{"formula": "HgSbI", "sg": "I4/mmm", "xc": "ML-r2SCAN+rVV10", "conduction-band effective mass [m_e]": 0.22}
{"formula": "Ta2O5(110)/Ni(111) interface", "xc": "ML-r2SCAN+rVV10 with HSE06 band edges", "Schottky barrier to the conduction band [eV]": 1.9}
{"formula": "Al2InGe2", "sg": "P4/mbm", "xc": "ML-r2SCAN", "bulk resistivity at room temperature [μΩ-cm]": 21}
{"formula": "KLiTlFeF6", "sg": "F-43m", "xc": "ML-r2SCAN", "remark": "without LO-TO splitting", "ω_max(Γ) [1/cm]": 521}
{"formula": "MoP3RuO12", "sg": "Pmc21", "xc": "ML-r2SCAN", "static dielectric constant ε0": 10}
{"formula": "Ta2CuPt3", "sg": "R-3m", "case": "(11-20) slab", "xc": "ML-r2SCAN", "surface energy σ [J m⁻²]": 2.2}
{"formula": "RbDyS2", "sg": "R-3m", "case": "N on S's site", "xc": "ML-r2SCAN+rVV10 with HSE06 band edges", "remark": "further charges may be stable; 4f levels left out", "donor level (+/0) above Ev [eV]": 0.7}
{"formula": "Mn7PdC2", "sg": "P4/mmm", "case": "(101) surface", "xc": "ML-r2SCAN", "surface energy σ [J m⁻²]": 1.9}